Ba2SrAl2N4 [Pnna] / ML-r²SCAN / electronic permittivity by r2SCAN: 5.64
Ta5SiC4 [P6/mmm] / ML-r²SCAN, quasi-harmonic to first order / mean linear thermal expansion at 300 K by r2SCAN: 6.1 10⁻⁶/K
CaNb3Ni6NO10 [Pmma] / ML-r²SCAN / mean electron mass: 1.76 electron masses
amorphous Hf81Nb12Si7 oxide / ML-r²SCAN+rVV10 (remark: a learned potential made the glass) / formation energy: -3.56 eV/atom
ZnSe–AlxGa1−xAs (x = 0.6875) heterointerface, pseudomorphic on In0.0625Ga0.9375P(001) / ML-HSE06 with spin–orbit coupling (remark: this method failed a lab check) / hole barrier from the first layer into the second: -0.62 eV
BaThBr6 bilayer / ML-r²SCAN+rVV10 (remark: this method failed a lab check) / work of separation: 0.374 J/m²
GeCo2Te3 [P2_1], (001) surface / ML-r²SCAN / adsorption energy of N by r2SCAN: 1.33 eV
BaSr2(AsO4)2 [R-3m], at 300 K / ML-r²SCAN / isotopically pure lattice thermal conductivity: 1.36 W/(m K)
CuUBr3 [P6_3/mmc] / ML-r²SCAN / shear modulus: 7.2 GPa
WPtZn [F-43m], (111) surface / ML-r²SCAN / work function: 4.68 eV
monolayer Bi2Se3 on Ga(010) / ML-r²SCAN+rVV10 with HSE06 band edges (remark: this method failed a lab check) / electron barrier: -0.79 eV
glassy Ti66B23La11 / ML-r²SCAN (remark: a learned potential made the glass) / density: 4.85 g/cm³